Estimated by a model fitted to DFT

| Compound | Space group | Case | Theory | Remark | Result |
|---|---|---|---|---|---|
| wurtzite gallium nitride | P6_3mc | sulfur diffusing interstitially, 2- charge state | ML-r2SCAN meta-GGA | - | migration barrier 1.29 eV |
| 2H-aluminum nitride | - | defect pair of a calcium atom occupying an aluminum lattice site and a native aluminum interstitial (Ca_Al–Al_i) | ML-HSE06 hybrid DFT | shallow levels aren't counted | (0/-2) CTL above the VBM 5.56 eV |
| InGaZnO4 | P2/m | vacancy of In next to a vacancy of In, an ordered alloy | surrogate HSE06 hybrid DFT | - | E_bind (neutral pair from neutral constituents, isolated defects minus complex) 1.3 eV |
| 4H-SiC | P63mc | Ti on Si's site next to interstitial Li | surrogate HSE06 hybrid DFT | shallow levels aren't counted | (+1/0) CTL below the CBM 0.78 eV |
| bcc niobium | Im-3m | niobium-vacancy-assisted migration of niobium-site chromium | ML-predicted r2SCAN meta-GGA | - | migration barrier 1.02 eV |
| zinc-blende GaSb | F-43m | Li on Ga's site next to a vacancy of Sb | ML-estimated HSE06 hybrid DFT | shallow levels aren't counted | (+1/-1) CTL above the VBM 0.02 eV |
| Al2O3 | R-3c | Ta migration by the interstitial mechanism, corundum, charge +3 | estimated HSE06 hybrid DFT | - | migration barrier 3.33 eV |
| disilicon dinitride oxide | Cmc2_1 | defect pair of a carbon atom occupying a silicon lattice site and a phosphorus atom occupying a silicon lattice site (C_Si–P_Si) | surrogate HSE06 hybrid DFT | - | E_bind (C_Si (q = 0) + P_Si (q = -1) -> (C_Si-P_Si) (q = -1), isolated defects minus complex) 1.32 eV |
| rock-salt magnesium oxide | - | defect pair of a fluorine atom occupying an oxygen lattice site and a chromium interstitial (F_O–Cr_i) | ML-HSE06 hybrid DFT | - | E_bind (F_O (q = +1) + Cr_i (q = +3) -> (F_O-Cr_i) (q = +4), isolated defects minus complex) -1.34 eV |
| cubic indium oxide | - | defect pair of a scandium atom occupying an indium lattice site and a zirconium atom occupying an indium lattice site (Sc_In–Zr_In) | ML-HSE06 hybrid DFT | - | E_bind (Sc_In (q = 0) + Zr_In (q = +1) -> (Sc_In-Zr_In) (q = +1), isolated defects minus complex) 0.08 eV |
| monoclinic zirconia | - | defect pair of a boron atom occupying a zirconium lattice site and a calcium atom occupying a zirconium lattice site (B_Zr–Ca_Zr) | surrogate HSE06 hybrid DFT | - | E_bind (B_Zr (q = -1) + Ca_Zr (q = 0) -> (B_Zr-Ca_Zr) (q = -1), isolated defects minus complex) 1.49 eV |
| boron nitride | F-43m | defect pair of a chromium interstitial and a chromium interstitial (Cr_i–Cr_i) | surrogate HSE06 hybrid DFT | - | E_bind (Cr_i (q = 0) + Cr_i (q = +1) -> (Cr_i-Cr_i) (q = +1), isolated defects minus complex) 1.98 eV |
| monoclinic hafnium oxide | - | defect pair of an iron atom occupying a hafnium lattice site and a scandium atom occupying a hafnium lattice site (Fe_Hf–Sc_Hf) | ML-predicted HSE06 hybrid DFT | - | E_bind (E_F at midgap, isolated defects minus complex) -0.17 eV |
| molybdenite (molybdenum disulfide) | P6_3/mmc | defect pair of a calcium atom occupying a molybdenum lattice site and a rhenium atom occupying a molybdenum lattice site (Ca_Mo–Re_Mo) | ML-HSE06 hybrid DFT | - | E_bind (E_F at the CBM, isolated defects minus complex) 0.55 eV |
| rutile tin dioxide | - | defect pair of a nitrogen atom occupying an oxygen lattice site and a tungsten atom occupying a tin lattice site (N_O–W_Sn) | ML-predicted HSE06 hybrid DFT | - | E_bind (E_F at the CBM, isolated defects minus complex) 1.07 eV |
| alpha-quartz silica | P3_221 | defect pair of a fluorine interstitial and a lithium interstitial (F_i–Li_i) | ML-predicted HSE06 hybrid DFT | - | E_bind (E_F at midgap, isolated defects minus complex) 1.49 eV |
| β-gallium oxide | - | defect pair of a native oxygen interstitial and a vanadium interstitial | ML-HSE06 hybrid DFT | - | E_bind (O_i (q = 0) + vanadium_i (q = +1) -> (O_i-vanadium_i) (q = +1), isolated defects minus complex) 2.23 eV |
| hexagonal lanthanum oxide | - | defect pair of a silicon atom occupying an oxygen lattice site and a nickel interstitial (Si_O–Ni_i) | ML-HSE06 hybrid DFT | - | E_bind (Si_O (q = 0) + Ni_i (q = 0) -> (Si_O-Ni_i) (q = 0), isolated defects minus complex) 1.09 eV |
| ordered Hf0.5Zr0.5O2 | Pc | defect pair of a rhenium atom occupying a zirconium lattice site and a native oxygen interstitial (Re_Zr–O_i), ordered alloy phase | ML-HSE06 hybrid DFT | shallow levels aren't counted | (-5/-6) CTL above the VBM 5.55 eV |
| zinc-blende ZnSe | F-43m | Mn on Zn's site next to interstitial Zn | surrogate HSE06 hybrid DFT | - | E_bind (Mn_Zn (q = 0) + Zn_i (q = +2) -> (Mn_Zn-Zn_i) (q = +2), isolated defects minus complex) 0.59 eV |
| carbon | Fd-3m | defect pair of a substitutional silicon dopant and a cobalt interstitial (Si_C–Co_i) | surrogate HSE06 hybrid DFT | - | E_bind (E_F at the CBM, isolated defects minus complex) 0.75 eV |
| rhombohedral lanthanum aluminate | - | defect pair of a barium atom occupying a lanthanum lattice site and a hafnium atom occupying an aluminum lattice site (Ba_La–Hf_Al) | estimated HSE06 hybrid DFT | - | E_bind (Ba_La (q = +1) + Hf_Al (q = +1) -> (Ba_La-Hf_Al) (q = +2), isolated defects minus complex) -0.03 eV |
| diamond-cubic germanium | Fd-3m | defect pair of a substitutional zinc dopant and a manganese interstitial (Zn_Ge–Mn_i) | ML-HSE06 hybrid DFT | - | E_bind (E_F at the CBM, isolated defects minus complex) 0.82 eV |
| silicon-I | - | defect pair of a substitutional bismuth dopant and a substitutional vanadium dopant | ML-HSE06 hybrid DFT | shallow levels aren't counted | (+2/+1) CTL above the VBM 0.17 eV |